These calculated values have been blurred a little, so none is exact

approximate HSE06 predicts that the C-on-O substitution paired with the N_O substitutional defect at nearest-neighbour distance in HfO2 (Pca21) has a fixed-charge binding energy for C_O(-2) + N_O(-1) → C_O–N_O(-3) of -0.05 eV.